Approximate values from a learned model for known or invented materials (not calculations).

Fe2Ta6CN6 (P2); ML-r2SCAN, quasi-harmonic to first order; average linear CTE at 300 K (r2SCAN): 5.1 ppm/K
KTaO3/PbZr0.5Ti0.5O3 on AgNbO3(001); an ML model of a dielectric-dependent hybrid+SOC (remark: this method failed a lab check); hole barrier from KTaO3 into PbZr0.5Ti0.5O3: -1.19 eV
amorphous Hf0.38Se0.35Te0.27; ML-r2SCAN+rVV10 (remark: a learned potential made the glass); density (d): 8.42 g/cm^3
Al0.5Ga0.5Sb–In0.25Al0.0625Ga0.6875Sb heterointerface on a (001) GaSb substrate; ML-HSE06+SOC (remark: this method failed a lab check); hole barrier from Al0.5Ga0.5Sb into In0.25Al0.0625Ga0.6875Sb: -0.28 eV
Ir solute in Pt at 700 K; ML-r2SCAN; grain boundary segregation free energy: 0.05 eV
Mg2La/BP(110); ML-r2SCAN; interfacial energy γ: -0.13 J/m²
BeMgTe2 (Pna2_1); ML-r2SCAN+rVV10, without spin-orbit coupling, averaged at 300 K, over all directions; mean hole effective mass mh*: 0.72 m_e
amorphous Fe51Si31Y18 oxide; ML-r2SCAN+rVV10 (remark: a learned potential made the glass); density (d): 4.16 g/cm^3
Sr2Ta2O7(010) (Cmcm) on top of CaZn2P2(0001) (P-3m1); ML-r2SCAN+rVV10 with HSE06 band edges; hole barrier from Sr2Ta2O7 into CaZn2P2: -3.70 eV
BTi4N5 (C2/m); ML-r2SCAN; electron-phonon resistivity at 300 K: 40.7 uOhm cm
In3Zr10Sb3 (Fmm2); ML-r2SCAN; estimated E_gap: 0.00 eV
interface between RuAl(110) and SnO2(101); ML-r2SCAN+rVV10 with HSE06 band edges; n-SBH: -0.13 eV
amorphous Ti0.6Sc0.4O1.1N0.47 on a GaN substrate; ML-r2SCAN with hybrid band edges (remark: a learned potential made the glass; this method failed a lab check); conduction band discontinuity (Ti0.6Sc0.4O1.1N0.47 relative to GaN): 0.35 eV
Ca2TiO4 (Cmmm), at 300 K; ML-r2SCAN; lattice thermal conductivity κl in the absence of isotopic disorder: 10.0 W/m-K
Ga2InMg3S6Cl3 (P-1); ML-r2SCAN+rVV10; modulus of elasticity in shear: 18.3 GPa
Nb2Ba2GeO9 (P2_1); ML-HSE06; high-frequency dielectric constant: 3.90
GaFeSb2 (P-3m1); ML-r2SCAN; incompressibility: 60 GPa
Hg0.6875Zn0.3125S–GaAs heterointerface on a (001) GaAs substrate; ML-HSE06+SOC (remark: this method failed a lab check); electron barrier from Hg0.6875Zn0.3125S into GaAs: 1.01 eV
Y7GeVW7O32 (P1); ML-GW (G0W0@r2SCAN); estimated E_gap: 1.58 eV
BeAu on AlGaAs2(001); ML-r2SCAN with HSE06 band edges (remark: this method failed a lab check); n-SBH: 1.08 eV
TaPt3/AlP(001); ML-r2SCAN; interfacial energy γ: 0.83 J/m²
Nb3Si2(100) (P4/mbm) contact on CuGaS2(101) (I-42d); ML-r2SCAN+rVV10 with HSE06 band edges (remark: this method failed a lab check); n-SBH: 1.03 eV
KCu5Br2 (I4/mmm); ML-r2SCAN; E_f: -0.32 eV/atom
interface between Pd(111) and TaSi2(0001); ML-r2SCAN+rVV10 (remark: this method failed a lab check); ideal work of separation: 4.90 J/m²
Ba2SbInSi2 (Fmmm); ML-r2SCAN; modulus of elasticity in shear: 22.2 GPa
N8H8O14P2Sn4 (P2_1/c); ML-r2SCAN+rVV10; hole effective mass mp*: 6.7 m_e
InS(100) (Pnnm) on top of Sr4P2O(110) (I4/mmm); ML-r2SCAN+rVV10 with HSE06 band edges; hole barrier from InS into Sr4P2O: -1.86 eV
TiC(100)/1L-α-In2Se3 (tetrahedral In down); ML-r2SCAN+rVV10; unrelaxed work of separation W_sep: 0.34 J/m²
Cu(001) on LaPO4(001) (monazite structure); ML-r2SCAN+rVV10 (remark: this method failed a lab check); ideal work of separation: 0.76 J/m²
TaLi7GeBr2O6 (P1); ML-r2SCAN; estimated E_gap: 3.64 eV
V5RuSi2 (Pnna); ML-r2SCAN; modulus of elasticity in shear: 121 GPa
La2Ir2Zn (C2/c), (021) surface; ML-r2SCAN; γ_surf: 1.06 J/m²